Please note that all values here are machine-learned estimates of the indicated method's results, not actual calculations or measurements. Some random noise has been added.

For antimony replacing cadmium adjacent to a tellurium-site vacancy (SbCd–VTe) in cubic cadmium telluride, the surrogate HSE06 pairing energy (positive if bound) for neutral pair from neutral constituents is about 1.6 eV.
The segregation energy for antimony at a site normally held by Si at the buried interface of Er₅Si₃ (Mn5Si3 type)-covered Si (001) (remark: an idealized interface), according to surrogate r2SCAN, is about -1.1 eV.
In surrogate HSE06, the interstitial binding energy (relative to the existing neutral cluster and a distant neutral interstitial, positive if bound) associated with a complex of one vacancy and three Si on adjoining lattice sites in diamond-cubic Ge (Fd-3m) after capturing the iron interstitial is about 4.63 eV.
The surrogate HSE06 prediction for the E_bind (energy released on pairing) for neutral pair from neutral constituents of Br on Ge's site next to Ni on Ge's site in diamond-cubic Ge (Fd-3m) is 1.6 eV.
Modelling the tungsten interstitial trapped by the vacancy-dopant cluster Bi3V in diamond cubic silicon (Fd-3m) (remark: all defects neutral) with surrogate HSE06, one finds that the interstitial trapping energy is 1.22 eV.
Entry for the N_i defect in the interfacial region of Zr₅Si₃/Ge (110) (remark: an idealized interface): surrogate r2SCAN segregation energy (dopant energy at the best interface site minus that inside the semiconductor) = about -2.78 eV.
The binding energy of the complex for neutral defects (positive means attraction) that surrogate HSE06 assigns to a defect pair of the cobalt interstitial and phosphorus-site sulfur in InP is 0.3 eV.
Surrogate r2SCAN | interstitial fluorine at the interface that Si (110) forms with Er (remark: an idealized interface) | interfacial dopant segregation energy | -2.7 eV
For reference, the surrogate r2SCAN+rVV10 impurity-modified work of separation for an overlayer of Ta (110) on C-terminated Ti₃AlC (111) with zirconium at 8.9 atoms per nm² at the buried interface (remark: this method has passed no lab check, and failed one on pairs that react) is 3.7 J/m2.
For a system consisting of an interstitial sodium atom at the Ge (111) face beneath a layer of TaNi₂ (relaxed from COD 1522278) (remark: an idealized interface), the surrogate r2SCAN segregation energy per atom (most stable interface position minus a position inside the semiconductor) is -1.0 eV.
Density functional theory with surrogate HSE06 puts the binding energy (positive if they attract) (between neutral defects) for the O–Co complex (O_i–Co_i) in zincblende GaP at about 1.21 eV.
System: the amorphous ScTaO₄/SiGe (001) interface with the Pd_i defect (remark: an idealized interface; a learned potential made the glass); functional: surrogate r2SCAN; energy of segregation (dopant at the optimal interface site minus dopant in the semiconductor): -2.2 eV.
In this work, the Eb (neutral pair from neutral constituents, positive = bound) for the (Sb_F + O_i) complex in cubic CaF2 at the surrogate HSE06 level is 5.4 eV.
Checked the surrogate r2SCAN segregation energy (best interface site versus semiconductor bulk, negative values favour pile-up) for the molybdenum interstitial where amorphous Sn₀.₆Zn₀.₄O₁.₆ meets Si (001) (remark: an idealized interface; a learned potential made the glass) and got 0.15 eV.
